{"formula": "orthorhombic Pd12AuSn3", "sg": "Cmcm", "xc": "ML-r²SCAN", "plasma frequency [eV]": 3.73}
{"formula": "monoclinic La4Po3B4Te3N4", "sg": "P2_1/c", "case": "at 300 kelvin", "xc": "ML-r²SCAN+rVV10", "isotopically pure lattice thermal conductivity [W/(m K)]": 2.93}
{"formula": "layered hexagonal MgMoN2", "case": "Tb on the Mg site, optimal growth conditions for forming the defect", "xc": "ML-r²SCAN with HSE06 band edges", "remark": "further charges may be stable", "formation energy with Fermi level in mid gap [eV]": 1.77}
{"formula": "orthorhombic Te2S4 (010)", "sg": "Cmc2_1", "xc": "ML-r²SCAN", "adsorption energy of F by r2SCAN [eV]": 0.80}
{"formula": "Sb(0001) on Bi2O3(010) (bismite structure)", "xc": "ML-r²SCAN+rVV10", "remark": "this method failed a lab check", "work of separation [J/m²]": 0.27}
{"formula": "amorphous Si33Ir28B39 (2.495 g/cm3)", "xc": "ML-r²SCAN+rVV10", "remark": "a learned potential made the glass", "Young's modulus [GPa]": 183}
{"formula": "orthorhombic Dy2CuO4", "sg": "Cmce", "xc": "ML-r²SCAN", "hole mass [m_e]": 0.85}
{"formula": "La6DyFe8NiTe3", "sg": "Cmm2", "case": "(111) surface", "xc": "ML-RPBE", "adsorption energy of O by RPBE [eV]": -2.35}